Estimates, from a fitted model

# ML-estimated melting point [K]; ML-estimated formation enthalpy [eV/atom]; ML-estimated Debye temperature [K]; ML-estimated bulk modulus [GPa]; ML-estimated thermal conductivity [W/(m K)]
NbPt 2400 -0.62 363 245 46
Cs0.1Rb1.9 320 -0.01 54.4 2.43 40
potassium calcium bromide 920 -2.27 176 18.5 1.0
Te2Rh3Pb2 1100 -0.31 191 79 7.0
CdBiF5 930 -2.36 258 56 0.8
BaF3 990 -3.24 259 55 1.7
Cs3KF4 960 -2.89 196 26.7 0.76
K2TiNb4O13 1600 -2.86 432 98 1.5
Rh3Al5O12 2000 -2.51 686 222 10
HCaGaN2 1400 -0.79 471 80 7.9
In3Pd1.96Zn0.04 1200 -0.57 250 103 60
Ni7Pb2 1300 0.01 268 149 20
CeGa3 1500 -0.59 277 81 16
CeBe5 1800 -0.15 570 92 28
Ni0.93S0.5Se0.5 1200 -0.43 312 104 10
BBr5 (C2/m) 260 -0.37 111 7.1 1.1